ML-r²SCAN gives the a-ZrO2/crystalline TaWN2 interface, interfacial oxygen 4.5 nm⁻² (remark: a learned potential made the glass; this method failed a lab check) an effective work function of 4.44 eV. ML-r²SCAN gives the a-HfO2/WZr interface, interfacial oxygen 7 nm⁻² (remark: a learned potential made the glass; this method failed a lab check) an effective work function of 3.58 eV. ML-r²SCAN gives the a-ZrO2/Ca3Ti interface (remark: a learned potential made the glass; this method failed a lab check) an effective work function of 3.55 eV. ML-r²SCAN gives the a-HfSiO4/AuTa interface (remark: a learned potential made the glass; this method failed a lab check) an effective work function of 4.47 eV.